Task: estimate the ML-r²SCAN+rVV10 result for amorphous Si55Al25Zr16B4 oxynitride with 46% N (remark: a learned potential made the glass).
Answer: E_form -2.17 eV per atom

Q: What does ML-r²SCAN+rVV10 give for amorphous Zr93Ba7 oxide (remark: a learned potential made the glass)?
A: The E_form is -3.65 eV per atom.

Q: What does ML-r²SCAN+rVV10 give for amorphous Ni51In35Zn9Hf5 oxide (remark: a learned potential made the glass)?
A: The E_form is -1.77 eV per atom.

Task: estimate the ML-r²SCAN+rVV10 result for amorphous Ni54Sr46 oxide (remark: a learned potential made the glass).
Answer: E_form -2.12 eV per atom

Q: What does ML-r²SCAN+rVV10 give for melt-quenched amorphous Zr₀.₉₃Ba₀.₀₇O₀.₉₂₅N₀.₆₇ (remark: a learned potential made the glass)?
A: The E_form is -2.76 eV per atom.

Task: estimate the ML-r²SCAN+rVV10 result for melt-quenched amorphous 50GeO₂-11.1Al₂O₃-22.2CaO-16.7TiO₂ (mol%) (remark: a learned potential made the glass).
Answer: E_form -2.55 eV per atom

Q: What does ML-r²SCAN+rVV10 give for amorphous Ni48B46K6 oxide (remark: a learned potential made the glass)?
A: The E_form is -2.12 eV per atom.

Task: estimate the ML-r²SCAN+rVV10 result for melt-quenched amorphous Al₀.₆₆Bi₀.₂₃Si₀.₁₁O₀.₆₂₂N₀.₆₂₂ (remark: a learned potential made the glass).
Answer: E_form -1.90 eV per atom

Q: What does ML-r²SCAN+rVV10 give for melt-quenched amorphous 65GeO₂-23HfO₂-12TiO₂ (mol%) (remark: a learned potential made the glass)?
A: The E_form is -2.36 eV per atom.

Q: What does ML-r²SCAN+rVV10 give for melt-quenched amorphous 53La₂O₃-47Al₂O₃ (mol%) (remark: a learned potential made the glass)?
A: The E_form is -3.52 eV per atom.

Task: estimate the ML-r²SCAN+rVV10 result for melt-quenched amorphous 75.8SnO₂-15.5In₂O₃-8.7Ga₂O₃ (mol%) (remark: a learned potential made the glass).
Answer: E_form -1.79 eV per atom

Task: estimate the ML-DFT (r2SCAN) result for a-Co₈₁Hf₁₂B₇ (remark: a learned potential made the glass).
Answer: E_form -0.01 eV per atom

Q: What does ML-DFT (r2SCAN) give for amorphous Ga84Zr16 (remark: a learned potential made the glass)?
A: The E_form is -0.10 eV per atom.

Q: What does ML-r²SCAN+rVV10 give for melt-quenched amorphous Ge₄₄Te₂₀S₂₄Se₁₂ (remark: a learned potential made the glass)?
A: The E_form is -0.09 eV per atom.

Q: What does ML-r²SCAN+rVV10 give for amorphous Zr6Se56Te38 (remark: a learned potential made the glass)?
A: The E_form is -0.04 eV per atom.

Q: What does ML-r²SCAN+rVV10 give for amorphous Ti55Mg32Y9Zr4 oxynitride with 15% N (remark: a learned potential made the glass)?
A: The E_form is -3.02 eV per atom.

Q: What does ML-r²SCAN+rVV10 give for amorphous Ga26W21Se53 (remark: a learned potential made the glass)?
A: The E_form is -0.47 eV per atom.

Q: What does ML-r²SCAN+rVV10 give for melt-quenched amorphous 39.7Nb₂O₅-48.5BaO-7.4La₂O₃-4.4SiO₂ (mol%) (remark: a learned potential made the glass)?
A: The E_form is -3.15 eV per atom.

Q: What does ML-r²SCAN+rVV10 give for melt-quenched amorphous 83.3SiO₂-12.5MgO-4.2B₂O₃ (mol%) (remark: a learned potential made the glass)?
A: The E_form is -2.93 eV per atom.

Q: What does ML-r²SCAN+rVV10 give for melt-quenched amorphous 93ZrO₂-7WO₃ (mol%) (remark: a learned potential made the glass)?
A: The E_form is -3.53 eV per atom.

Q: What does ML-r²SCAN+rVV10 give for melt-quenched amorphous 53.8Na₂O-23.1WO₃-23.1TeO₂ (mol%) (remark: a learned potential made the glass)?
A: The E_form is -1.98 eV per atom.

Task: estimate the ML-r²SCAN+rVV10 result for melt-quenched amorphous 49.7GeO₂-39.8SnO₂-10.5Ga₂O₃ (mol%) (remark: a learned potential made the glass).
Answer: E_form -1.73 eV per atom

Task: estimate the ML-r²SCAN+rVV10 result for amorphous Cu76Zr24 oxynitride with 65% N (remark: a learned potential made the glass).
Answer: E_form -0.80 eV per atom

Q: What does ML-r²SCAN+rVV10 give for amorphous Al71Hf25Mg4 oxide (remark: a learned potential made the glass)?
A: The E_form is -3.36 eV per atom.

Q: What does ML-r²SCAN+rVV10 give for melt-quenched amorphous 59.4ZnO-17Al₂O₃-19.4SnO₂-4.2Ga₂O₃ (mol%) (remark: a learned potential made the glass)?
A: The E_form is -2.12 eV per atom.

Q: What does ML-r²SCAN+rVV10 give for melt-quenched amorphous 68.7TiO₂-20.5Y₂O₃-10.8HfO₂ (mol%) (remark: a learned potential made the glass)?
A: The E_form is -3.59 eV per atom.

Q: What does ML-r²SCAN+rVV10 give for melt-quenched amorphous 89.4SnO₂-6.4In₂O₃-4.3ZnO (mol%) (remark: a learned potential made the glass)?
A: The E_form is -1.74 eV per atom.

Q: What does ML-r²SCAN+rVV10 give for melt-quenched amorphous Ge₃₅Ag₁₃Te₄₈S₄ (remark: a learned potential made the glass)?
A: The E_form is 0.04 eV per atom.

Q: What does ML-r²SCAN+rVV10 give for melt-quenched amorphous Sb₃₃Te₃₀Se₃₇ (remark: a learned potential made the glass)?
A: The E_form is -0.08 eV per atom.

Task: estimate the ML-r²SCAN+rVV10 result for amorphous In54Zn24W12Sn10 oxide (remark: a learned potential made the glass).
Answer: E_form -1.82 eV per atom

Task: estimate the ML-r²SCAN+rVV10 result for amorphous Co68Al32 oxide (remark: a learned potential made the glass).
Answer: E_form -2.19 eV per atom

Q: What does ML-DFT (r2SCAN) give for a-Ni₄₄Mo₂₄B₃₂ (remark: a learned potential made the glass)?
A: The E_form is -0.10 eV per atom.